Machine-learning estimates for possibly hypothetical materials (not first-principles results)

| formula | symmetry | system | functional | C_V [MJ/(m³ K)] |
|---|---|---|---|---|
| GaSiPTe | P3m1 | 300 K | ML-r²SCAN+rVV10 | 1.49 |
| Ca2Mg2TeS3 | P212121 | at 300 K | ML-r2SCAN | 1.56 |